These calculated values have been blurred a little, so none is exact

Interstitial beryllium diffusion in ZrO2 (P2_1/c, #14) (monoclinic, doubly positive) was studied in approximate r²SCAN, where its migration barrier (along [0 0 1]) equals 0.1 eV.
Within approximate HSE, the vacancy-boron pair (VGa–BGa) in GaN (remark: B_Ga–v_Ga can rearrange into a lower defect) is found to have a transition level above valence band (0/-1) of 1.62 eV.
Within approximate HSE, C on Si's site next to Ga on Si's site in 4H-SiC (P63mc) is found to have a binding energy (positive if they attract) (between neutral defects) of 0.26 eV.
The tungsten-lanthanum pair (WHf–LaZr) in ordered Hf0.5Zr0.5O2 (Pc, #7) (ordered alloy) was studied in approximate HSE (remark: La_Zr–W_Hf(-7) may not be converged; some electrons of La_Zr–W_Hf(-7) may be the host's own; the host may rearrange around La_Zr–W_Hf(-7); some electrons of W_Hf(-6) may be the host's own; W_Hf(-6) may not be converged; the host may rearrange around W_Hf(-6)), where its binding energy (positive if they attract) (La_Zr(-1) + W_Hf(-6) → La_Zr–W_Hf(-7)) equals -0.14 eV.
Interstitial zinc diffusion in Al2O3 (R-3c, #167) (corundum, doubly positive) was studied in approximate r²SCAN, where its migration barrier (in all three dimensions) equals 1.59 eV.
A vacancy of O next to a vacancy of O in beta-Ga2O3 (C2/m) was studied in approximate HSE, where its transition level below conduction band (+2/0) equals 0.88 eV.
The zinc-carbon pair (ZnAl–CN) in AlN was studied in approximate HSE, where its binding energy (positive if they attract) (Fermi level at the conduction band's bottom) equals -0.78 eV.
Te on As's site next to a vacancy of Ga in zinc-blende GaAs (F-43m) was studied in approximate HSE, where its transition level above valence band (-1/-2) equals 0.03 eV.